Output of a DFT surrogate:

Compound; Functional; Specific interfacial energy [J m-2]
Ti5Te4 on CdZnTe2(110); ML-DFT-r2SCAN; 0.27
lutetium monosilicide on an In₂AsP(001) substrate; ML-DFT-r2SCAN; -0.28